(001) triclinic BeCaGa₄O₈ surface (space group #2)
functional: an ML model of the study of adsorption in HSE06 (starting from r²SCAN's structures)
ΔE_F* (HSE06): 0.94 eV